crystal & method & remark & E$_{c}$ − E$_{F}$ at the interface [eV] \\
\hline
monolayer MoTe$_{2}$/Sc(0001) interface & ML-r²SCAN+rVV10 with HSE06 band edges & this method failed a lab check & 0.60 \\
monolayer BiOBr/Ca$_{2}$N interface & ML-r²SCAN+rVV10 with HSE06 band edges & this method failed a lab check & -0.67 \\
monolayer α-In2Se3 (tetrahedral In down) on ZrTe2 & ML-r²SCAN+rVV10 with HSE06 band edges & this method failed a lab check & 1.02 \\
monolayer ZrNCl on In(001) & ML-r²SCAN+rVV10 with HSE06 band edges & this method failed a lab check & 0.18 \\
monolayer Bi$_{2}$Te$_{3}$/Pd(111) interface & ML-r²SCAN+rVV10 with HSE06 band edges & this method failed a lab check & -0.41 \\
monolayer PbI$_{2}$/Pb(111) interface & ML-r²SCAN+rVV10 with HSE06 band edges & this method failed a lab check & -0.30 \\
monolayer BiOBr/Re(10$\bar{1}$0) interface & ML-r²SCAN+rVV10 with HSE06 band edges & this method failed a lab check & -0.48 \\
monolayer PtTe$_{2}$/Y(10$\bar{1}$0) interface & ML-r²SCAN+rVV10 with HSE06 band edges & this method failed a lab check & 1.18 \\
monolayer BiOBr/AuAl$_{2}$(111) interface & ML-r²SCAN+rVV10 with HSE06 band edges & this method failed a lab check & -0.49 \\
monolayer α-In2Se3 (tetrahedral In down) on Ga(010) & ML-r²SCAN+rVV10 with HSE06 band edges & this method failed a lab check & 0.32 \\
monolayer WSi$_{2}$N$_{4}$/TaN(110) interface & ML-r²SCAN+rVV10 with HSE06 band edges & this method failed a lab check & 0.46 \\
monolayer MoS$_{2}$/TaS$_{2}$ interface & ML-r²SCAN+rVV10 with HSE06 band edges & this method failed a lab check & 1.71 \\
monolayer SnSe/Re(10$\bar{1}$0) interface & ML-r²SCAN+rVV10 with HSE06 band edges & this method failed a lab check & 0.55 \\
monolayer HfSe$_{2}$/VS$_{2}$ interface & ML-r²SCAN+rVV10 with HSE06 band edges & this method failed a lab check & 0.77 \\
monolayer PtS$_{2}$/WSi$_{2}$(110) interface & ML-r²SCAN+rVV10 with HSE06 band edges & this method failed a lab check & 1.09 \\
monolayer antimonene/MoSi$_{2}$(110) interface & ML-r²SCAN+rVV10 with HSE06 band edges & this method failed a lab check & 0.72 \\